Estimates, from a fitted model

For each compound: ML-estimated band gap [electronvolts]; ML-estimated Debye temperature [K]
AgMg2InS4 2.8, 263
ZnP0.5Sb0.5S3 2.4, 238
AlBa2La0.75Tb0.25Te5 1.5, 172
Rb2TeF6 5.0, 190
InS1.6Te0.4 2.0, 211
LiTb2S3AgCl2 2.7, 248
Cs2Eu2Sn3O10 3.2, 362
KSbAs2S6 2.1, 189